Output of a DFT surrogate.

When the Pb0.5Sr0.5TiO3/LaScO3 interface on NdGaO3(001) is calculated with an ML model of a dielectric-dependent hybrid+SOC (remark: this method failed a lab check), the CBO (second layer − the first layer) is 2.65 eV.
When BiInO3/BaZr0.5Ti0.5O3 on KTa0.5Nb0.5O3(001) is calculated with an ML model of a dielectric-dependent hybrid+SOC (remark: this method failed a lab check), the CBO (second layer − the first layer) is -0.26 eV.